Output of a DFT surrogate.

Calculations on DyAl3(LaO3)4 (space group R32) (at 300 K) with ML-DFT (r2SCAN) yield an isotopically pure lattice thermal conductivity of 4.2 W/(m K).
Calculations on Ga12N12ReSc6W2 (space group F-43m, No. 216) with ML-DFT (PBEsol) yield a shear modulus of 91 GPa.
Calculations on Al2Au2S3Te (space group C2, No. 5) (at 300 K) with ML-DFT (r2SCAN) yield an isotopically pure lattice thermal conductivity of 1.02 W/(m K).
Calculations on F6TaV (space group P-1, No. 2) with ML-hybrid DFT (HSE06) yield an electronic permittivity of 2.48.